Surrogate-model predictions

Task: estimate the ML-r2SCAN+rVV10 result for I-42d SiO2(001) on P42/mmc PtS(001).
Answer: W_sep 1.25 J/m2

Task: estimate the ML-r2SCAN+rVV10 result for Fm-3m VH2(110) on Pm-3m Ni3Ge(110).
Answer: W_sep 3.6 J/m2

Q: What does ML-r2SCAN+rVV10 give for face-centered cubic Pt(100) deposited on tetragonal Cu2WS4(001) (remark: this method failed a lab check: work of separation)?
A: The W_sep is 1.64 J/m2.

Q: What does ML-r2SCAN+rVV10 give for Pm-3m SmRh(100) on I41md NbAs(101)?
A: The W_sep is 3.65 J/m2.